Estimates, from a fitted model

Example 2.3. Rh6Fe4KS14 has an ML-estimated thermal conductivity of 6.6 W/(m K).
The ML-estimated effective electron mass of Pb0.91Sn0.09Se equals 0.050 m₀.